Estimates, from a fitted model

# ML-estimated electronic dielectric constant
V2FeS5: 14.3
Hf4ZnCu3O12: 4.64
Cu0.75Pd0.25Br: 4.65
In0.15Ga0.85S: 6.5
Hg5I4Br3: 5.3
TeF6: 1.90
Li0.2Na0.8CoO2: 5.2
SeH0.05F5.95: 1.91
EuFeS3 [Pnma]: 10.6
CuI2 [C2/m, No. 12]: 7.2
KP3: 5.8
BiN: 15.2
Cs0.95K0.05O2: 2.66
SnO0.02Se1.98: 9.2
ClF5: 2.35
Na4Eu3Se5: 4.85
Sr2Ni2Cr12O22: 4.93
Dy2Zr2O7: 4.23
Mo7CrO12: 6.8
KV3Si2O12: 3.72
Sr2Al2IrB2O10: 3.26
Ca2AgAsS4: 6.0
Cu2ZnPbSe4 [I-4, No. 82]: 10.2
In0.18Au0.82N: 10.2
Tm2CuO4: 5.6
Al0.64In0.13Ga0.138B0.092N: 4.53
Sn9Si6N20: 5.2
NaCl0.92Br0.08 [Fm-3m, No. 225]: 2.37
Zn(AsF6)2: 1.98
AuI3: 10.7
PbZr0.56Ti0.44O3: 5.8
Ni0.01Mn0.99Al2O4 [Fd-3m, No. 227]: 3.10